Learned estimates of DFT results (not calculations)

crystal, space group, system, theory, remark, result
"YCu2/Si(110) interface, with segregated Te", -, -, ML-DFT (r2SCAN), -, energy per unit interface area -0.15 J/m^2
FeLuMn2O6, No. 1, -, ML-hybrid DFT (HSE06), -, electronic part of the relative permittivity (εel) 5.97
Ba3Nb2S8, R-3m, (01-15) surface, an ML model of the study of adsorption in HSE06+D4 (starting from r2SCAN+rVV10's structures), -, ΔE_H* (HSE06+D4) 0.52 eV
Ta5B6 on H-terminated diamond(111), -, -, ML-DFT (r2SCAN), -, energy per unit interface area 1.95 J/m^2
fcc Cu(111) on a rhombohedral CaCO3(10-11) substrate, -, -, ML-r2SCAN+rVV10, this method failed a lab check, W_sep 0.53 J/m^2
PS5VZn, No. 2, -, ML-r2SCAN+U, -, effective mass of holes 3.11 mₑ
CuFe3N4, No. 166, (01-15) surface plane, ML-DFT (r2SCAN), -, work function 4.93 eV
"crystalline TiVN2 deposited on HfSiO4, interfacial oxygen 7 nm⁻²", -, -, ML-DFT (r2SCAN), a learned potential made the glass; this method failed a lab check, gate electrode EWF 5.76 eV